Calculated results with some random noise added

approximate HSE06 predicts that the nearest-neighbour configuration of one Y atom in place of a host Al atom and the Ca-on-Al substitution in wurtzite AlN [P63mc] has a binding energy of the complex formed via Ca_Al(0) + Y_Al(0) → Ca_Al–Y_Al(0) of -0.47 eV.

approximate HSE06 gives Ti at a site normally held by Hf next to a single Ca atom replacing Hf in monoclinic HfO2 a binding energy (positive if they attract) (Ca_Hf(-2) + Ti_Hf(-1) → Ca_Hf–Ti_Hf(-3)) of -0.17 eV.

approximate HSE06 gives a nearest-neighbor pair of O at a C site and Mg replacing a C atom in C [Fd-3m] a complex binding energy for total charge -1 of 5.69 eV.

approximate HSE06 gives the V_As defect with S substituting for As as its nearest neighbour in CuAu-I ordered InGaAs2 [P-4m2] (an ordered alloy) a binding energy associated with S_As(+1) + v_As(+1) + 2 e⁻ → S_As–v_As(0) of 0.14 eV.

approximate HSE06 predicts that the O monovacancy in the first coordination shell of one F atom in place of a host O atom in α-Al2O3 has an energy lowering upon pairing, F_O(+1) + v_O(0) → F_O–v_O(+1) of 0.12 eV.

approximate HSE06 gives interstitial fluorine beside a F_i interstitial in diamond-cubic Ge a complex binding energy, F_i(-1) + F_i(-1) → F_i–F_i(-2) of -0.32 eV.

approximate HSE06 predicts that the 1NN complex of the S_O substitutional defect with substitutional S on the O site in β-Ga2O3 has a binding energy for S_O(0) + S_O(+2) → S_O–S_O(+2) of 1.22 eV.

approximate HSE06 gives substitutional Sn on the Ga site next to the Ga vacancy in wurtzite GaN a 0/-1 thermodynamic level below the CBM of 2.27 eV.

approximate HSE06 predicts that the Ge-on-Si substitution next to substitutional B on the Si site in alpha-quartz SiO2 [P3221] has a transition level above valence band (+1/0) of 0.49 eV.

approximate r2SCAN gives interstitially diffusing Mo in the +6 charge state in SrTiO3 (tetragonal) (remark: In r2SCAN a form with the displaced host atom further from the guest, or the host further rearranged, lies up to 0.1 eV below the lowest compact form) a kinetic barrier to long-range diffusion (in all three dimensions) of 3.76 eV.

approximate HSE06 gives sodium in place of one calcium atom next to interstitial hydrogen in fluorite CaF2 a binding energy for Na_Ca(-1) + H_i(+1) → Na_Ca–H_i(0) of 1.24 eV.

approximate HSE06 predicts that a single Te atom replacing Si paired with the Sn-on-Si substitution at nearest-neighbour distance in silicon has an energy lowering upon pairing, Sn_Si(0) + Te_Si(0) → Sn_Si–Te_Si(0) of -0.08 eV.

approximate HSE06 gives Zn occupying one Ga site as a nearest neighbour of substitutional O on the As site in ZB GaAs (remark: the host may rearrange around O_As–Zn_Ga(-2); at or just beyond a band edge in HSE06) a 0/-2 level, VBM-referenced of 1.4 eV.

approximate HSE06 predicts that Mg at a site normally held by Si immediately neighbouring substitutional C on the Si site in 4H-SiC [P63mc] has a transition level above valence band (+1/0) of -0.04 eV.

approximate HSE06 predicts that Al substituting for Zr paired with substitutional N on the O sublattice in HfZrO4 [Pc] (an ordered alloy) has a CBM-referenced depth of ε(+1/-1) of 3.26 eV.

approximate HSE06 predicts that one F atom in an interstitial position adjacent to a single F interstitial in bixbyite In2O3 (remark: F_i–F_i(0) can rearrange into a lower defect; F_i–F_i can rearrange into a lower defect) has a E_C − ε(0/-1) of 1.14 eV.